{"compound": "Ga2Yb", "space_group": "P63/mmc", "method": "ML-DFT-r2SCAN", "αs (opaque sample) [%]": 42.5}
{"compound": "ScAu2Sb6", "space_group": "C2/m", "method": "ML-DFT-r2SCAN", "αs (opaque sample) [%]": 36.2}
{"compound": "Ga6Ir4Ca", "space_group": "P-6m2", "method": "ML-DFT-r2SCAN", "αs (opaque sample) [%]": 35.4}
{"compound": "NiAu11Sr", "space_group": "C2/m", "method": "ML-DFT-r2SCAN", "αs (opaque sample) [%]": 32.7}
{"compound": "Ga2Pd7Ba3", "space_group": "R-3m", "method": "ML-DFT-r2SCAN", "αs (opaque sample) [%]": 46.3}
{"compound": "Ga6Cu6La", "space_group": "Immm", "method": "ML-DFT-r2SCAN", "αs (opaque sample) [%]": 33.9}
{"compound": "PtCuAuZn", "space_group": "F-43m", "method": "ML-DFT-r2SCAN", "αs (opaque sample) [%]": 27.0}
{"compound": "Ba2SnCu2", "space_group": "P4/mbm", "method": "ML-DFT-r2SCAN", "αs (opaque sample) [%]": 48.2}
{"compound": "PtNb3Mg4O12", "space_group": "P42/mmc", "method": "ML-DFT-r2SCAN", "αs (opaque sample) [%]": 82.3}
{"compound": "PtNb2O4S2", "space_group": "C2/m", "method": "ML-r2SCAN+rVV10", "αs (opaque sample) [%]": 72.0}
{"compound": "Na3LaGe7Pd9Pt", "space_group": "Pm", "method": "ML-DFT-r2SCAN", "αs (opaque sample) [%]": 40.4}
{"compound": "IrCoCa2C2", "space_group": "Pmmm", "method": "ML-DFT-r2SCAN", "αs (opaque sample) [%]": 54.4}
{"compound": "YBaSi12", "space_group": "Fm-3m", "method": "ML-DFT-r2SCAN", "αs (opaque sample) [%]": 49.5}
{"compound": "Ga2Zn5Au", "space_group": "Cm", "method": "ML-DFT-r2SCAN", "αs (opaque sample) [%]": 24.3}
{"compound": "Cu4Mg12La3Ca", "space_group": "Pmma", "method": "ML-DFT-r2SCAN", "αs (opaque sample) [%]": 30.0}
{"compound": "In4AlAg3Mg2", "space_group": "P-4m2", "method": "ML-DFT-r2SCAN", "αs (opaque sample) [%]": 22.9}